Estimated by a model fitted to DFT

| Crystal | Functional | Remark | Interfacial work of separation [J/m^2] |
|---|---|---|---|
| Pm-3m ScPd3(100) on P63/mmc CrSb(10-10) | ML-predicted r2SCAN+rVV10 | - | 2.3 |
| TmIn3(110) deposited on Pt3Si(10-1) | ML-predicted r2SCAN+rVV10 | - | 3.1 |
| TiNiSn(100) deposited on CuCrO2(1-102) | ML-predicted r2SCAN+rVV10 | - | 1.5 |
| CaBr2(110) deposited on GeF2(011) | ML-predicted r2SCAN+rVV10 | - | 0.4 |
| Mo(110) deposited on PtAl(111) | ML-predicted r2SCAN+rVV10 | - | 4.1 |
| Cmcm Hf3AlN(010) on P63/mmc WSe2(0001) | ML-predicted r2SCAN+rVV10 | this method failed a lab check: work of separation | 1.5 |
| PdSi(101) deposited on Cu3Al(001) | ML-predicted r2SCAN+rVV10 | - | 2.9 |
| TbHg(110) deposited on Cu3Al(100) | ML-predicted r2SCAN+rVV10 | - | 2.5 |
| ScB2(11-20) deposited on MgB2(10-10) | ML-predicted r2SCAN+rVV10 | - | 4.4 |
| Pm-3m TmIn3(110) on Fm-3m Pt(110) | ML-predicted r2SCAN+rVV10 | - | 4.3 |
| Bi(01-12) deposited on PdCoO2(01-12) | ML-predicted r2SCAN+rVV10 | - | 1 |
| Ru(10-10) deposited on NaI(110) | ML-predicted r2SCAN+rVV10 | this method failed a lab check: work of separation | 1 |
| Ga(010)/MoSi-ended Mo3Si(001) | ML-predicted r2SCAN+rVV10 | this method has passed no lab check, and failed one on pairs that react | 2.7 |
| LaRh(010) deposited on CuBr(100) | ML-predicted r2SCAN+rVV10 | this method failed a lab check: work of separation | 1.7 |
| PtSi(011) deposited on Sn(110) | ML-predicted r2SCAN+rVV10 | - | 1.5 |
| Cr(100) deposited on YPt2(110) | ML-predicted r2SCAN+rVV10 | - | 3.5 |
| P63/mmc Zr2InN(0001) on Pm-3m ZrRh3(100) | ML-predicted r2SCAN+rVV10 | - | 5.7 |
| V2C(010) deposited on PdGe(101) | ML-predicted r2SCAN+rVV10 | - | 3.3 |
| Pmmn Ag3Sn(100) on P-3m1 TiSe2(0001) | ML-predicted r2SCAN+rVV10 | - | 0.8 |
| TiSb2(110) deposited on Cr2AlC(0001) | ML-predicted r2SCAN+rVV10 | - | 3.7 |
| Co(0001)/SrHfO3(001) | ML-predicted r2SCAN+rVV10 | this method failed a lab check: a work of adhesion's change between two substrates | 1.6 |
| GaPO4(0001) deposited on ZnSnF6(01-12) | ML-predicted r2SCAN+rVV10 | - | 0.8 |
| Cu(110) deposited on InSe(0001) [P6_3/mmc] | ML-predicted r2SCAN+rVV10 | this method failed a lab check: work of separation | 0.9 |
| Im-3m Li(110) on P63/mmc LiNbO2(0001) | ML-predicted r2SCAN+rVV10 | this method failed a lab check: work of separation | 1 |
| Mo5Si3(100) deposited on PdTe2(0001) | ML-predicted r2SCAN+rVV10 | - | 2.4 |
| R-3m NaErS2(10-14) on Pm-3m CsPbCl3(110) | ML-predicted r2SCAN+rVV10 | - | 0.4 |
| Ca3VN3(001) deposited on Bi2GeO5(110) | ML-predicted r2SCAN+rVV10 | - | 1.8 |
| ScAlN2(110) [wurtzite (10-10)] deposited on NaBr(100) | ML-predicted r2SCAN+rVV10 | - | 0.5 |
| Re(0001) on MgB2(10−11) (aluminium diboride structure) | ML-predicted r2SCAN+rVV10 | this method has passed no lab check, and failed one on pairs that react | 4.1 |
| Pnma TiB(101) on I4/mmm Pt2Si(112) | ML-predicted r2SCAN+rVV10 | - | 4.2 |
| K2PdCl4(111) deposited on RbAlF4(100) | ML-predicted r2SCAN+rVV10 | - | 0.4 |
| Pd(111) deposited on ZrTe2(0001) | ML-predicted r2SCAN+rVV10 | - | 1.4 |